Estimates, from a fitted model

# ML-estimated Debye temperature [kelvin]; ML-estimated ΔH_f [eV per atom]
Pd<sub>5</sub>Co<sub>5</sub>Sr<sub>2</sub> is 281, -0.21
ScGeAu2 is 176, -0.59
GaMg<sub>6</sub>HoSb<sub>2</sub>P<sub>4</sub> is 316, -0.74
Sc<sub>2</sub>Cr<sub>2</sub>Yb is 238, -0.01
NiBaNdO<sub>4</sub> is 353, -2.67
BaNdSb3 [Pbcm] is 199, -1.04
Sm0.25Y2.75Pd5 is 252, -0.88
SrPt0.01Pd0.99Si3 is 364, -0.53